La0.5Y0.5Sc0.75Lu0.25O3/SrSnO3 on Ba0.5Pb0.5HfO3(001) by an ML model of a dielectric-dependent hybrid with spin–orbit coupling (remark: this method failed a lab check) -> conduction band discontinuity ΔE_c (positive if higher in the second layer) -2.94 eV
CaSnO3/K0.5Na0.5SbO3 heterojunction on BaSnO3(001) by an ML model of a dielectric-dependent hybrid with spin–orbit coupling (remark: this method failed a lab check) -> conduction band discontinuity ΔE_c (positive if higher in the second layer) -2.27 eV
BaZrO3/AgNbO3 heterojunction on LaLuO3(001) by an ML model of a dielectric-dependent hybrid with spin–orbit coupling (remark: this method failed a lab check) -> conduction band discontinuity ΔE_c (positive if higher in the second layer) -2.10 eV
KNbO3/LaAl0.25Sc0.75O3 on LaScO3(001) by an ML model of a dielectric-dependent hybrid with spin–orbit coupling (remark: this method failed a lab check) -> conduction band discontinuity ΔE_c (positive if higher in the second layer) 3.24 eV
NaTaO3/LaAlO3 on BaTiO3(001) by an ML model of a dielectric-dependent hybrid with spin–orbit coupling (remark: this method failed a lab check) -> conduction band discontinuity ΔE_c (positive if higher in the second layer) 1.28 eV
β-Ga2O3/β-Al1.5Ga0.5O3 on β-Ga2O3(001) by an ML model of a dielectric-dependent hybrid with spin–orbit coupling (remark: this method failed a lab check) -> conduction band discontinuity ΔE_c (positive if higher in the second layer) 1.26 eV
β-AlIn0.25Ga0.75O3/β-AlGaO3 heterojunction on β-Al0.5Ga1.5O3(010) by an ML model of a dielectric-dependent hybrid with spin–orbit coupling (remark: this method failed a lab check) -> conduction band discontinuity ΔE_c (positive if higher in the second layer) 0.51 eV
SrZr0.25Ge0.75O3/LaAl0.25In0.75O3 on Sr0.5Pb0.5TiO3(001) by an ML model of a dielectric-dependent hybrid with spin–orbit coupling (remark: this method failed a lab check) -> conduction band discontinuity ΔE_c (positive if higher in the second layer) 1.04 eV
PbHf0.5Ge0.5O3/NaTaO3 on GdScO3(001) by an ML model of a dielectric-dependent hybrid with spin–orbit coupling (remark: this method failed a lab check) -> conduction band discontinuity ΔE_c (positive if higher in the second layer) 0.06 eV
β-(Al0.375Ga0.625)2O3/β-Al0.5In0.25Ga1.25O3 heterojunction on β-Al1.5Ga0.5O3(001) by an ML model of a dielectric-dependent hybrid with spin–orbit coupling (remark: this method failed a lab check) -> conduction band discontinuity ΔE_c (positive if higher in the second layer) -0.58 eV
β-AlGaO3/β-Al0.5In0.25Ga1.25O3 on β-Al1.25Ga0.75O3(010) by an ML model of a dielectric-dependent hybrid with spin–orbit coupling (remark: this method failed a lab check) -> conduction band discontinuity ΔE_c (positive if higher in the second layer) -0.99 eV
K0.5Na0.5TaO3/CaHf0.75Ti0.25O3 heterojunction on SrTiO3(001) by an ML model of a dielectric-dependent hybrid with spin–orbit coupling (remark: this method failed a lab check) -> conduction band discontinuity ΔE_c (positive if higher in the second layer) 1.10 eV